Estimated by a model fitted to DFT

cubic CoCr<sub>2</sub>O<sub>4</sub>(100) covered by cubic CsAu(100); ML-r2SCAN+rVV10; work of separation 1.78 J/m²
hexagonal SrPd<sub>5</sub>(10-10) covered by orthorhombic IrGe(011); ML-r2SCAN+rVV10; work of separation 2.95 J/m²
tetragonal MgH<sub>2</sub>(110) covered by fcc Pt(110); ML-r2SCAN+rVV10 (remark: this method failed a lab check: work of separation); work of separation 2.72 J/m²
cubic AlAs(100) covered by hexagonal PbI<sub>2</sub>(0001); ML-r2SCAN+rVV10; work of separation 0.29 J/m²
tetragonal NbTe<sub>4</sub>(110) covered by fcc Al(100); ML-r2SCAN+rVV10; work of separation 0.74 J/m²
Fm-3m Ir(100) on Fm-3m MnSe(100); ML-r2SCAN+rVV10 (remark: this method failed a lab check: work of separation); work of separation 2.41 J/m²
tetragonal AgAlS<sub>2</sub>(110) covered by 2H-AgAlO<sub>2</sub>(11-20); ML-r2SCAN+rVV10; work of separation 1.02 J/m²
R-3m Ti5Al2C3(0001) on Pm-3m TbHg(100); ML-r2SCAN+rVV10; work of separation 3.17 J/m²
P6/mmm ScB2(10-11) on P-31c Ti3O(0001); ML-r2SCAN+rVV10; work of separation 3.7 J/m²
cubic Ca(111) covered by L12 ScRh<sub>3</sub>(100); ML-r2SCAN+rVV10; work of separation 3.16 J/m²
P-62m CaAgP(10-10) on P-6m2 InSe(0001); ML-r2SCAN+rVV10; work of separation 0.64 J/m²
anti-Ruddlesden-Popper Ca<sub>4</sub>P<sub>2</sub>O(001) covered by orthorhombic Pd<sub>2</sub>B(010); ML-r2SCAN+rVV10 (remark: this method failed a lab check: work of separation); work of separation 1.9 J/m²
Pt(111)–TaSi<sub>2</sub>(11−21) interface; ML-r2SCAN+rVV10 (remark: this method has passed no lab check, and failed one on pairs that react); work of separation 4.84 J/m²
cubic LaSn<sub>3</sub>(110) covered by fcc Cu(100); ML-r2SCAN+rVV10; work of separation 1.99 J/m²
P63/m LaBr3(11-20) on Fm-3m Li3Sb(100); ML-r2SCAN+rVV10; work of separation 0.51 J/m²
cubic In<sub>2</sub>O<sub>3</sub>(100) covered by tetragonal BaHI(001); ML-r2SCAN+rVV10; work of separation 0.63 J/m²